Output of a DFT surrogate for known or invented materials

- La3Zn2Bi3O2 (space group P-1): ML-r2SCAN interband ε2 (1.5 eV) 5.89
- YH2 (space group Fm-3m): ML-r2SCAN interband ε2 (1.5 eV) 0.498